Machine-learning estimates, not calculations

Q: What does surrogate r²SCAN+rVV10 give for I4/m Hf5Te4(110) on C2/m NbAs2(001)?
A: The work of separation (WoS) is 1.66 J m-2.

Q: What does surrogate r²SCAN+rVV10 give for ZrB2(10-11) on MgF2(110) (remark: this method failed a lab check: work of separation)?
A: The work of separation (WoS) is 0.65 J m-2.

Task: estimate the surrogate r²SCAN+rVV10 result for PdSi(111) on AuZn(100).
Answer: work of separation (WoS) 2.42 J m-2

Task: estimate the surrogate r²SCAN+rVV10 result for TiC(100) on TiAl(001).
Answer: work of separation (WoS) 4.19 J m-2

Task: estimate the surrogate r²SCAN+rVV10 result for YbPd(111) on CaGa2As2(10-14) (remark: this method failed a lab check: work of separation).
Answer: work of separation (WoS) 1.77 J m-2

Q: What does surrogate r²SCAN+rVV10 give for AuSn(0001) on Ti4O5(101)?
A: The work of separation (WoS) is 2.83 J m-2.

Task: estimate the surrogate r²SCAN+rVV10 result for SnNb2O6(100) on AgAlTe2(101).
Answer: work of separation (WoS) 0.45 J m-2

Task: estimate the surrogate r²SCAN+rVV10 result for FeNi3(111) on NdZn(111).
Answer: work of separation (WoS) 3.4 J m-2

Q: What does surrogate r²SCAN+rVV10 give for Im-3m Cs(110) on Cmcm ZrSi2(001)?
A: The work of separation (WoS) is 0.72 J m-2.

Q: What does surrogate r²SCAN+rVV10 give for TiTe2(0001) on fcc Co(100)?
A: The work of separation (WoS) is 1.31 J m-2.

Task: estimate the surrogate r²SCAN+rVV10 result for Mo(110) on CsN3(110) (remark: this method failed a lab check: work of separation).
Answer: work of separation (WoS) 0.24 J m-2

Task: estimate the surrogate r²SCAN+rVV10 result for ZrTe2(0001) on SrTe(100) (remark: this method failed a lab check: work of separation).
Answer: work of separation (WoS) 0.34 J m-2

Task: estimate the surrogate r²SCAN+rVV10 result for Fd-3m NdPt2(111) on I4/mcm Pt3Ge(101).
Answer: work of separation (WoS) 3.96 J m-2

Task: estimate the surrogate r²SCAN+rVV10 result for ZrB2(0001) on hexagonal CuAlO2(10-10) (remark: this method failed a lab check: work of separation).
Answer: work of separation (WoS) 2.54 J m-2

Q: What does surrogate r²SCAN+rVV10 give for Zr(0001) bonded to Zr-ended SrZrO3(010) (orthorhombic perovskite structure) (remark: this method failed a lab check: a work of adhesion's change between two substrates)?
A: The interfacial cleavage energy is 2.06 J m-2.

Q: What does surrogate r²SCAN+rVV10 give for BaMoO3(100) on tetragonal YSi2(001)?
A: The work of separation (WoS) is 2.37 J m-2.

Task: estimate the surrogate r²SCAN+rVV10 result for Fm-3m CeO2(111) on Pnma YF3(101).
Answer: work of separation (WoS) 1 J m-2

Task: estimate the surrogate r²SCAN+rVV10 result for tetragonal MoO2(101) on Ru(10-11).
Answer: work of separation (WoS) 3.11 J m-2

Task: estimate the surrogate r²SCAN+rVV10 result for NiB(110) on Ru(10-11).
Answer: work of separation (WoS) 3.99 J m-2

Q: What does surrogate r²SCAN+rVV10 give for Pm-3n Cr3Si(100) on P42/mnm TiO2(100) (remark: this method failed a lab check: work of separation)?
A: The work of separation (WoS) is 2.02 J m-2.

Task: estimate the surrogate r²SCAN+rVV10 result for VNi3(001) on AlB2(10-12).
Answer: work of separation (WoS) 4.25 J m-2

Task: estimate the surrogate r²SCAN+rVV10 result for W2C(101) on NiS(11-20).
Answer: work of separation (WoS) 3.11 J m-2

Q: What does surrogate r²SCAN+rVV10 give for BaMgF4(010) on orthorhombic SrZrO3(001)?
A: The work of separation (WoS) is 0.98 J m-2.

Task: estimate the surrogate r²SCAN+rVV10 result for Zn(0001) bonded to CeO2(111) (fluorite structure) (remark: this method failed a lab check: a work of adhesion's change between two substrates).
Answer: interfacial cleavage energy 1.07 J m-2